# Learned estimates of DFT results for materials that may not exist (not first-principles results)

With ML-DFT (r2SCAN), we obtain for (Al₂O₃)₀.₃₂₅(SiO₂)₀.₄₆₄(CaO)₀.₂₁₂ glass (remark: a learned potential made the glass) a static dielectric constant of 7.16. With ML-DFT (r2SCAN), we obtain for amorphous Zr64Sr30Zn6 oxide (remark: a learned potential made the glass) a static dielectric constant of 19.0. With ML-DFT (r2SCAN), we obtain for Ga₉In₉As₃₃Se₄₉ glass (at.%) (remark: a learned potential made the glass) a static dielectric constant of 14.8. With ML-DFT (r2SCAN), we obtain for (Al₂O₃)₀.₈₃₈(La₂O₃)₀.₀₆₇(SiO₂)₀.₀₉₅ glass (remark: a learned potential made the glass) a static dielectric constant of 9.6.